NaF0.4I0.6 (RT): ML-estimated band gap = 5.11 eV

ZnBe₀.₇₅Cd₀.₂₅S₂ (RT): ML-estimated band gap = 3.65 eV

SnBr₀.₁Cl₁.₉ (RT): ML-estimated band gap = 3.72 eV

AlDy₀.₉Ho₀.₁O₃ (Pnma, orthorhombic) (RT): ML-estimated band gap = 7.66 eV